Approximate values from a learned model for possibly hypothetical materials (not simulated directly).

[ML-r2SCAN+rVV10] tetragonal bismuth cadmium selenide (Bi2CdSe4) (space group P-4m2, #115), absolute temperature 300 K: lattice thermal conductivity without isotope scattering = 1.13 W/m-K
[an ML model of the study of a defect (r2SCAN+rVV10, against HSE06's band edges, with one trapped carrier's self-interaction removed)] orthorhombic mercury zinc selenide (HgZn3Se4) (space group Pmn21, #31), chlorine-on-selenium substitution (ClSe) (remark: further charges may be stable): formation energy of the defect with the Fermi level at mid-gap, under growth conditions that favour it = 0.49 eV
[ML-r²SCAN] IrSi contact on F-terminated diamond (110): areal energy density of the interface = -2.79 J m-2
[ML-r2SCAN+rVV10] amorphous Al33Sc28Hf21Si18 oxynitride with 50% N (remark: a learned potential made the glass): ΔEf = -2.44 eV per atom